ML estimates for materials that may not exist (not first-principles results)

Q: What does ML-r²SCAN give for Eu2TiAl3Fe3Ir2Rh (space group P4/nmm)?
A: The atomisation energy per atom is 5.0 eV atom⁻¹.

Q: What does ML-r²SCAN give for BiCoSe (space group Pmn21)?
A: The Debye temperature is 304 K.

Q: What does ML-r2SCAN+rVV10 give for Cs4MgS3I9 (space group Ima2)?
A: The estimated V(∂E_g^dir/∂V) is 0.5 eV.

Q: What does ML-r²SCAN give for Sc2HfIr3Ge3 (space group Amm2)?
A: The lowest bare plasma energy over all polarisations is 1.7 eV.

Task: estimate the ML-r²SCAN result for ordered Sr0.5Ca0.5Rh2 (space group F-43m).
Answer: R at the reflectance dip 50 %

Task: estimate the ML-r²SCAN result for ScNi2Au (space group P4/mmm).
Answer: g(E_F) 0.17 per eV per atom

Q: What does ML-r2SCAN+U give for CsCuF3 (space group P63/mmc) (at 300 K)?
A: The median group velocity of heat-carrying phonons is 1.9 km/s.

Task: estimate the ML-r2SCAN shifted to the HSE06 gap result for Ba2Cu5F14 (space group C2/c).
Answer: ν_d 51